Rough figures, taken from calculations and perturbed at random.

Approximate r²SCAN+rVV10 | the orthorhombic Sr3P4(110)/stannite-type Ag2ZnSnS4(110) interface | ideal work of separation | 1.12 J m-2
For the rhombohedral Bi2GeTe4(0001)/tetragonal Ga2AsP(100) [zincblende (110)] interface, approximate r²SCAN+rVV10 gives the ideal work of separation as about 0.84 J m-2.
The ideal work of separation obtained with approximate r²SCAN+rVV10 for Pm-3m YB6(111) on R-3 MgPSe3(0001) (remark: this method failed a lab check: work of separation) is 0.26 J m-2.
The approximate r²SCAN+rVV10 ideal work of separation for the monoclinic TaSb2(001)/cubic ZnSe(100) interface (remark: this method failed a lab check: work of separation) is 1.26 J m-2.
Next is the tetragonal BaZrN2(001)/orthorhombic Ba2In2O5(100) interface, where approximate r²SCAN+rVV10 puts the ideal work of separation at 2.1 J m-2.
For a system consisting of the orthorhombic CaTi2O4(001)/rhombohedral KNdTe2(10-14) interface (remark: this method failed a lab check: work of separation), the approximate r²SCAN+rVV10 ideal work of separation is about 1.7 J m-2.
Based on approximate r²SCAN+rVV10, the ideal work of separation for the Ag(111)/ZnO(11−20) (wurtzite type) interface (remark: this method failed a lab check: a work of adhesion's change between two substrates) is estimated at 1.02 J m-2.
Within the approximate r²SCAN+rVV10 approximation, the ideal work of separation for the MgCu2-type HfMo2(100)/cubic LaPb3(100) interface takes the value 2.5 J m-2.
